Provenance: each value below was estimated by a machine-learned model emulating the named method, and none was calculated or measured. Some random noise has been added.

For a system consisting of F on a host lattice site in the first coordination shell of one Cu atom in place of a host Si atom in Si, the ML-HSE06 binding energy (separated minus paired, all defects neutral) is about 2.26 eV.
Note that the ML-HSE06 neutral-state binding energy for a defect pair in Si with substitutional Ta next to a single H interstitial is about 1.52 eV.
The ML-HSE06 pair stabilization energy (energy saved by combining two neutral defects into a neutral complex) for a substitutional Cr atom paired with the Ag interstitial at nearest-neighbour distance in silicon is about 3.0 eV.
According to ML-HSE06, the defect binding energy (pair and separate parts all uncharged, positive means bound) for the Mn_Ge substitutional defect paired with substitutional Cd on the Ge site at nearest-neighbour distance in SiGe (F-43m) equals 0.90 eV.
If ML-HSE06 is used for the 1NN complex of the S interstitial with a single Cu interstitial in silicon, the resulting pairing energy (isolated neutral defects minus neutral pair, positive if bound) is 0.7 eV.
Entry for the Sn_Si substitutional defect paired with an extra Al atom between lattice sites at nearest-neighbour distance in Si: ML-HSE06 binding energy (cost of moving the two defects far apart, all species neutral) = about 0.4 eV.
Note that the ML-HSE06 neutral-pair binding energy for a defect pair in SiGe with Zn substituting for Si next to the Ni interstitial is 1.8 eV.
At the ML-HSE06 level, the interstitial binding energy (relative to the existing neutral cluster and a distant neutral interstitial, positive if bound) for an interstitial S atom attached to a monovacancy with two Sb substituted in its first shell in Ge is about 2.5 eV.
ML-HSE06 | the Hf_Ge substitutional defect as a nearest neighbour of one O atom in place of a host Si atom in SiGe, ordered as zinc blende (the real alloy is random) | association energy (energy released on pairing, with all species neutral) | about 3.4 eV
The incremental interstitial binding energy for Ge (Fd-3m) containing a single O interstitial attached to a vacancy decorated with one As on adjacent substitutional sites (remark: all defects neutral), according to ML-HSE06, is 2.0 eV.
Q: What is the ML-HSE06 defect binding energy (pair and separate parts all uncharged, positive means bound) for the O interstitial next to a substitutional Mo atom in silicon? A: 1.09 eV.
Estimated binding energy (neutral pair relative to its separate neutral parts, positive if bound) for Se occupying one Si site and a single O interstitial side by side in Si (Fd-3m) (ML-HSE06): about 0.9 eV.
We consider Ru substituting for Si and Be on the Si sublattice side by side in SiGe (F-43m), for which the ML-HSE06 binding energy (separated minus paired, all defects neutral) is 0.3 eV.
As for silicon with Mn at an interstitial site sitting right next to the Be-on-Si substitution, the complex binding energy (sum of the two neutral formation energies minus that of the neutral pair) with ML-HSE06 comes out at 2.5 eV.
ML-HSE06 puts the neutral binding energy (referenced to the two isolated neutral defects, positive if pairing is favoured) for interstitial Na directly beside Br on a host lattice site in Ge (Fd-3m) at 1.21 eV.
[ML-HSE06] The pairwise binding energy for one Ba atom in place of a host Ge atom paired with Zr on the Ge sublattice at nearest-neighbour distance in Ge (remark: all defects neutral) is 2.04 eV.
Our ML-HSE06 estimate of the pair binding energy (energy of the isolated neutral defects minus that of the neutral pair) for the Fe interstitial paired with interstitial Fe at nearest-neighbour distance in SiGe, ordered as zinc blende (the real alloy is random) is 1.1 eV.
